# Learned estimates of DFT results for known or invented materials (not first-principles results)

* YbKBi2 (P4/nmm): ML-PBEsol net magnetization 0.000 Bohr magnetons per atom